Neural-network predictions for known or invented materials (not calculations)

ML-DFT (r2SCAN) run on a-Si0.63Al0.37O1.815 (remark: a learned potential made the glass) finished: ΔE_f = -2.96 eV/atom
ML-DFT (r2SCAN) run on amorphous Si65Ta35 oxynitride with 21% N (remark: a learned potential made the glass) finished: ΔE_f = -2.44 eV/atom
ML-DFT (r2SCAN) run on amorphous Ti51Se26La15Y8 oxide (remark: a learned potential made the glass) finished: ΔE_f = -2.70 eV/atom
ML-r²SCAN+D3 run on a-As34Sb66 (remark: a learned potential made the glass) finished: ΔE_f = -0.01 eV/atom
ML-r²SCAN+D3 run on a-Ga7Ge30Se49Si14 (remark: a learned potential made the glass) finished: ΔE_f = -0.19 eV/atom
ML-r²SCAN+D3 run on a-As20Se54Si13Te13 (remark: a learned potential made the glass) finished: ΔE_f = -0.14 eV/atom
ML-r²SCAN+D3 run on a-Ga7Ge34S59 (remark: a learned potential made the glass) finished: ΔE_f = -0.32 eV/atom
ML-r²SCAN+D3 run on a-Sb19Te81 (remark: a learned potential made the glass) finished: ΔE_f = 0.05 eV/atom
ML-r²SCAN+D3 run on a-As6Se89Si5 (remark: a learned potential made the glass) finished: ΔE_f = 0.00 eV/atom
ML-DFT (r2SCAN) run on a-Hf0.43Al0.36Si0.21O1.82 (remark: a learned potential made the glass) finished: ΔE_f = -3.10 eV/atom
ML-r²SCAN+D3 run on a-As18Sb37Te45 (remark: a learned potential made the glass) finished: ΔE_f = 0.04 eV/atom
ML-r²SCAN+D3 run on a-Ge42Se58 (remark: a learned potential made the glass) finished: ΔE_f = -0.17 eV/atom
ML-r²SCAN+D3 run on amorphous Sb8Al7Se57S28 (remark: a learned potential made the glass) finished: ΔE_f = -0.08 eV/atom
ML-DFT (r2SCAN) run on amorphous Sr48Se47Al5 oxide (remark: a learned potential made the glass) finished: ΔE_f = -2.34 eV/atom
ML-DFT (r2SCAN) run on a-Ti0.52Al0.31Si0.17O1.845 (remark: a learned potential made the glass) finished: ΔE_f = -2.99 eV/atom
ML-DFT (r2SCAN) run on a-Te0.91Sr0.09OxNy (N/(N+O) = 0.13) (remark: a learned potential made the glass) finished: ΔE_f = -1.42 eV/atom